Estimated by a model fitted to DFT

compound  functional  remark  W_sep [J/m²]
Na3P (0001)/Sr2Si (010) interface  ML-predicted r2SCAN+rVV10  -  0.91
Pb (001)/V2O5 (001) interface  ML-predicted r2SCAN+rVV10  this method failed a lab check: a work of adhesion's change between two substrates  0.62
Ba2PCl (10-14)/RbF (100) interface  ML-predicted r2SCAN+rVV10  -  0.42
W2C (010)/LiZnN (110) interface  ML-predicted r2SCAN+rVV10  this method failed a lab check: work of separation  3.06